Learned estimates of DFT results for known or invented materials:

| compound | symmetry | method | result |
|---|---|---|---|
| C10H10Br2CdPd2O2 | Fdd2 | ML-r2SCAN+rVV10 | mh 5.1 m_0 |
| Cs₅Rb₃₅Ag₈Br₃₂ | No. 38 | ML-r2SCAN+rVV10 | mh 2.69 m_0 |
| ZrSn(BO₃)₂ | No. 148 | ML-r2SCAN | mh 1.82 m_0 |
| skutterudite ThOs₄As₁₂ | - | ML-r2SCAN | mh 0.298 m_0 |
| Sr₇Li₄CaTc₄N₁₆ | No. 11 | ML-r2SCAN | mh 4.6 m_0 |
| BaCdPBr | No. 129 | ML-r2SCAN+rVV10, without spin-orbit coupling, averaged at 300 K, over all directions | mean hole effective mass mh* 0.79 m_0 |
| BiMoO₄ | No. 8 | ML-r2SCAN | mh 1.86 m_0 |
| RbOCN (rubidium cyanate) | No. 46 | ML-r2SCAN | mh 5.5 m_0 |
| Th₃AsN₃ | No. 1 | ML-r2SCAN, without spin-orbit coupling, averaged at 300 K, over all directions | mean hole effective mass mh* 0.93 m_0 |
| C₂₂H₄Br₁₀N₄O₂ | No. 2 | ML-r2SCAN+rVV10 | mh 4.0 m_0 |
| ZnNiBrO₆ | No. 163 | ML-r2SCAN | mh 4.1 m_0 |
| KInCl₄ | No. 52 | ML-r2SCAN+rVV10 | mh 6.2 m_0 |
| Ca₂AlMoO₆ | No. 12 | ML-r2SCAN+U | mh 6.4 m_0 |
| Pr₃O₄I | No. 63 | ML-r2SCAN | mh 2.26 m_0 |
| Sr₃YCr₂BiWO₁₂ | No. 12 | ML-r2SCAN+U | mh 4.5 m_0 |
| La₂CuCaO₆ | No. 12 | ML-r2SCAN+U | mh 3.7 m_0 |